Estimated by a model fitted to DFT

Within surrogate HSE, the vanadium interstitial neighboring La replacing Al in alpha-Al2O3 is found to have an Eb for neutral defects (positive means attraction) of 0.55 eV. The Y_{Hf}–S_{O} center in monoclinic HfO2 [P2_1/c] was studied in ML-estimated HSE, where its Eb for (S_{O}–Y_{Hf})[-] formed from S_{O}[0] + Y_{Hf}[-] (positive means attraction) equals 0.21 eV.